Compound; Symmetry; Functional; Interband imaginary permittivity ε″ at 0.75 eV
TiV2HgC2; P63/mmc, #194; ML-DFT (r2SCAN); 46.3
AlMg2Ni; Amm2, #38; ML-DFT (r2SCAN); 40.9
Hf2Pd; Fd-3m; ML-DFT (r2SCAN); 49.1
SrAl3; R-3m, #166; ML-DFT (r2SCAN); 68
La2Ce7Y5Ta7; I4/mmm; ML-DFT (r2SCAN); 64
YZrSi; P4/nmm, #129; ML-DFT (r2SCAN); 27.9
Ti3MnNb3S23; R-3m, #166; ML-DFT (r2SCAN); 5.4
Ti4Fe5In; P4/mmm; ML-DFT (r2SCAN); 38.3
ZrPd3CuB; P6/mmm; ML-DFT (r2SCAN); 48.6
Ti5B8N; R-3m, #166; ML-DFT (r2SCAN); 34.7
SrMg3C; P21/m, #11; ML-DFT (r2SCAN); 42.9
Ta2Ti4Zn3Ir3; I-43m, #217; ML-DFT (r2SCAN); 36.3
V5Cr2Co20B14; R3, #146; ML-DFT (r2SCAN); 53
Ca2Sn3; Immm, #71; ML-DFT (r2SCAN); 24.9
BaZn2AgSi; I4mm, #107; ML-DFT (r2SCAN); 16.3
Ba2ZnGa4Ge3; P-4m2, #115; ML-DFT (r2SCAN); 35.5
Si2ZrTaN; P-3m1, #164; ML-DFT (r2SCAN); 37.7
Zr2V3Ga; P63/mmc, #194; ML-DFT (r2SCAN); 58
HfFeGa4; R-3, #148; ML-DFT (r2SCAN); 49.1
YSiSn2; I4/mmm, #139; ML-DFT (r2SCAN); 52
Sr4Y3O10; I4/mmm, #139; ML-DFT (r2SCAN); 6.0
ZrRuRhPt; F-43m, #216; ML-DFT (r2SCAN); 56
ZrPt2Cu; P4/mmm; ML-DFT (r2SCAN); 6.6
Pt4InSn; P-1, #2; ML-DFT (r2SCAN); 41.8
Zr15Mo3Ru5W; C2/c, #15; ML-DFT (r2SCAN); 60
Y2PtCu; P21/m; ML-DFT (r2SCAN); 53
SrCa2Al2P2; Immm; ML-DFT (r2SCAN); 4.39
Os3Pt5Rh3; C2/m, #12; ML-DFT (r2SCAN); 144
Sr4PdAl12; Im-3m, #229; ML-DFT (r2SCAN); 56
ReIrAl3; Cmcm, #63; ML-DFT (r2SCAN); 15.9
La2Ag3PtAl4; P-4m2; ML-DFT (r2SCAN); 44.9
MnAu5Bi; P4/mmm; ML-DFT (r2SCAN); 65